Estimates from a network trained on simulations for materials that may not exist

[ML-r2SCAN+rVV10] hexagonal K2NbS3 in P6_3/mcm: predicted band gap = 0.00 eV
[ML-DFT-r2SCAN] monoclinic RaYF5 in C2/c: predicted band gap = 7.66 eV
[an ML model of a dielectric-dependent hybrid + spin-orbit coupling] junction between La0.5Y0.5Sc0.25In0.75O3 and BaSnO3 grown on Ca0.5Pb0.5HfO3(001) (remark: this method failed a lab check): electron barrier from the first layer into the second = -2.71 eV
[ML-DFT-HSE06] Bi2(CO3)3 in Cm: predicted band gap = 4.86 eV
[ML-DFT-r2SCAN] tetragonal SrZnAsC4N3 in P4_2/mcm: static dielectric constant = 5.97
[ML-DFT-r2SCAN] LiIn5Te8 in P-42m: mean lattice thermal conductivity with one isotope of each element at 300 K by the Boltzmann equation in r2SCAN = 2.33 W/(m K)
[ML-r2SCAN+rVV10] NdTeCl in P4/nmm: hole mass = 0.50 m_e
[ML-r2SCAN and r2SCAN+rVV10] monoclinic CaY2Po4 in P2/m: static dielectric constant = 16.1
[ML-r2SCAN+rVV10 with HSE06 band edges] Sb2Se3 in Pnma, C on Sb's site (remark: further charges may be stable): transition level above valence band (0/-1) = 0.28 eV
[ML-r2SCAN+D3] amorphous Ge45As18Te37 (remark: a learned potential made the glass): formation energy = 0.08 eV/atom
[ML-HSE06 + spin-orbit coupling] junction between AlSb0.375As0.625 and Ga0.875In0.125As grown on InP(001) (remark: this method failed a lab check): hole barrier from the first layer into the second = -0.23 eV
[ML-r2SCAN+rVV10] hexagonal TlHg12Te15 in P-62m: formation energy = -0.12 eV per atom